* monoclinic PdCrTe₄ (space group C2/m, monoclinic): ML-r²SCAN+rVV10 predicted band gap 0.00 eV
* CaSiAs2 (space group I-42d): ML-r²SCAN+rVV10 predicted band gap 1.20 eV